Crystal & Symmetry & Functional & ε2^inter(0.5 eV) \\
\hline
Ba2Ir3PtSb4 & P-4m2 & ML-DFT-r2SCAN & 52 \\
Zr5Si3Se & P63/mcm, No. 193 & ML-DFT-r2SCAN & 54 \\
Y2Zr2Ge10Ru2Rh & P4mm, No. 99 & ML-DFT-r2SCAN & 55 \\
Ca12Ni6In & Im-3, No. 204 & ML-DFT-r2SCAN & 67 \\
Ba2RhIn3Sn4 & P-4m2, No. 115 & ML-DFT-r2SCAN & 63 \\
Co5Rh & P-62m, No. 189 & ML-DFT-r2SCAN & 44 \\
Sc4Ir7As6 & Im-3m, No. 229 & ML-DFT-r2SCAN & 31 \\
Ca2P & Pnma & ML-DFT-r2SCAN & 5 \\
Ga2NiZn6 & P42/mnm & ML-DFT-r2SCAN & 95 \\
Cl3Ni2IrAl3 & P-62m, No. 189 & ML-DFT-r2SCAN & 8 \\
NbFeMn & P63/mmc, No. 194 & ML-DFT-r2SCAN & 69 \\
La3Rh4In4 & Immm, No. 71 & ML-DFT-r2SCAN & 68 \\
ZrCrCuGa & F-43m, No. 216 & ML-DFT-r2SCAN & 26 \\
Er6Ag2Pd4Au3 & Pmc21, No. 26 & ML-DFT-r2SCAN & 84 \\
ScMnZn11 & C2/m, No. 12 & ML-DFT-r2SCAN & 80 \\
Hf6Sc2N & I4/mmm, No. 139 & ML-DFT-r2SCAN & 64 \\
AlMnCo4Ga2 & R-3m & ML-DFT-r2SCAN & 44 \\
Nb5W4Co & P4/mmm, No. 123 & ML-DFT-r2SCAN & 92 \\
Sr3AlZn3In5 & R3, No. 146 & ML-DFT-r2SCAN & 53 \\
Ti3Al3Co2Ni14Rh3 & Cmcm & ML-DFT-r2SCAN & 65 \\
HfTi3C4 & R-3m & ML-DFT-r2SCAN & 37 \\
CaPd2GaGe & Imm2, No. 44 & ML-DFT-r2SCAN & 46 \\
Hf3MnAl10Rh2 & P-3m1, No. 164 & ML-DFT-r2SCAN & 57 \\
ZrCo2Ni9 & P6/mmm, No. 191 & ML-DFT-r2SCAN & 104 \\